Surrogate-model predictions

{"formula": "crystalline InGaZnO4, with Ga and Zn ordered in rows", "case": "Cd on Zn's site next to Si on In's site", "xc": "surrogate HSE06", "remark": "shallow levels aren't counted", "+2/+1 level relative to the VBM [eV]": 0.08}
{"formula": "bulk 2H-WS2", "case": "Na_i defect paired with an interstitial C atom at nearest-neighbour distance", "xc": "estimated HSE06", "remark": "shallow levels aren't counted", "thermodynamic +1/0 level above the valence band [eV]": 0.84}
{"formula": "Si-I", "case": "pair made of a nickel interstitial defect and a vanadium interstitial defect", "xc": "ML-HSE06", "remark": "shallow levels aren't counted", "ε(1+/0) − Ev [eV]": 0.89}
{"formula": "monoclinic HfO2", "case": "one Y atom in place of a host Hf atom with the Hf monovacancy as its nearest neighbour", "xc": "ML-HSE06", "remark": "shallow levels aren't counted", "transition level above valence band (-3/-5) [eV]": 2.42}
{"formula": "β-Ga2O3", "case": "Ti on the Ga site beside an As atom occupying an O site", "xc": "ML-estimated HSE06", "remark": "shallow levels aren't counted", "+2/+1 thermodynamic level (from VBM) [eV]": 2.06}
{"formula": "ceria (CeO2)", "sg": "Fm-3m", "case": "complex of a F_O substitution and interstitial Fe", "xc": "ML-estimated HSE06", "remark": "shallow levels aren't counted", "transition level for +4/+3 relative to the VBM [eV]": 1.43}
{"formula": "rhombohedral LaAlO3", "case": "Ge on the La site paired with Sr substituting for La", "xc": "ML-estimated HSE06", "remark": "shallow levels aren't counted", "energy of the -2/-4 transition above the valence band top [eV]": 5.1}
{"formula": "CaF2", "sg": "Fm-3m", "case": "O_F-Mn_i pair", "xc": "ML-estimated HSE06", "remark": "shallow levels aren't counted", "position of the +3/+2 level above the VBM [eV]": 2.2}
{"formula": "rutile TiO2", "case": "Li_Ti substitution next to a vacant O site", "xc": "ML-predicted HSE06", "remark": "shallow levels aren't counted", "thermodynamic +1/-1 level above the valence band [eV]": 0.82}
{"formula": "zinc-blende GaAs", "case": "B_Ga-Na_Ga pair", "xc": "ML-HSE06", "remark": "shallow levels aren't counted", "transition level above valence band (-1/-2) [eV]": 0.42}
{"formula": "HfZrO4", "sg": "Pc", "case": "Ge_Hf-W_Zr complex, an ordered alloy", "xc": "ML-predicted HSE06", "remark": "shallow levels aren't counted", "+2/+1 ionization level above the VBM [eV]": 3.3}
{"formula": "cubic Y2O3", "sg": "Ia-3", "case": "first-neighbour pair formed by the Zr-on-Y substitution and the S_O substitutional defect", "xc": "ML-predicted HSE06", "remark": "shallow levels aren't counted", "+3/+1 level relative to the VBM [eV]": 1.43}
{"formula": "zinc-blende GaP", "sg": "F-43m", "case": "nearest-neighbour configuration of the P interstitial and a vacancy left by a missing Ga atom", "xc": "surrogate HSE06", "remark": "shallow levels aren't counted", "thermodynamic charge transition level (+2/+1) from the valence band [eV]": 0.3}
{"formula": "Cu2O", "sg": "Pn-3m", "case": "1NN complex of an extra Ni atom between lattice sites with Ga at a site normally held by O", "xc": "ML-estimated HSE06", "remark": "shallow levels aren't counted", "energy of the 0/-1 transition above the valence band top [eV]": 1.48}
{"formula": "alpha-quartz SiO2", "case": "complex of an Al atom occupying a Si site and an extra, interstitial C atom", "xc": "surrogate HSE06", "remark": "shallow levels aren't counted", "energy of the -1/-3 transition above the valence band top [eV]": 6.54}
{"formula": "monoclinic ZrO2", "case": "nearest-neighbor pair of a Na_i interstitial and Hf substituting for Zr", "xc": "ML-HSE06", "remark": "shallow levels aren't counted", "+1/-1 level, VBM-referenced [eV]": 5.1}
{"formula": "bixbyite Sc2O3", "case": "N occupying one O site with Ca at a site normally held by Sc as its nearest neighbour", "xc": "estimated HSE06", "remark": "shallow levels aren't counted", "-1/-2 level relative to the VBM [eV]": 2.7}
{"formula": "bixbyite In2O3", "case": "N on O's site next to interstitial Na", "xc": "ML-predicted HSE06", "remark": "shallow levels aren't counted", "transition level above valence band (+1/0) [eV]": 1.44}
{"formula": "C", "sg": "Fd-3m", "case": "single Br atom replacing C directly beside an extra Co atom between lattice sites", "xc": "surrogate HSE06", "remark": "shallow levels aren't counted", "thermodynamic +1/0 level above the valence band [eV]": 2.55}
{"formula": "α-Al2O3", "sg": "R-3c", "case": "substitutional Ag on the Al sublattice next to a Be_Al substitution", "xc": "ML-HSE06", "remark": "shallow levels aren't counted", "thermodynamic -2/-3 level above the valence band [eV]": 2.98}
{"formula": "zircon-type ZrSiO4", "case": "interstitial Li next to interstitial Mn", "xc": "estimated HSE06", "remark": "shallow levels aren't counted", "transition level above valence band (+3/+2) [eV]": 2.66}
{"formula": "hexagonal La2O3", "case": "zirconium on the lanthanum site beside tungsten at a lanthanum site", "xc": "ML-HSE06", "remark": "shallow levels aren't counted", "ε(-1/-2) above the valence band maximum [eV]": 4.62}
{"formula": "B4 ZnO", "case": "complex of Ti in place of one Zn atom and a Zn interstitial", "xc": "ML-HSE06", "remark": "shallow levels aren't counted", "transition level for +3/+2 relative to the VBM [eV]": 1.72}
{"formula": "4H-SiC", "sg": "P63mc", "case": "interstitial Cr next to interstitial H", "xc": "ML-HSE06", "remark": "shallow levels aren't counted", "transition level above valence band (0/-1) [eV]": 3.13}